ML-r2SCAN with HSE06's shift predicts that amorphous Ti58Bi37Nb5 oxide (remark: a learned potential made the glass; this method failed a lab check) has an estimated Tauc gap of 3.67 eV.

ML-RPBE predicts that the (11-22) surface of Zr3Nb10N9 [P-62m] has an adsorption energy of H by RPBE of -1.00 eV.

ML-r²SCAN gives Pt2AlGe [P21/c] an estimated band gap of 0.00 eV.

ML-r2SCAN+U gives CsTlFeMoVO5(AsO4) [C2/m] an estimated band gap of 2.13 eV.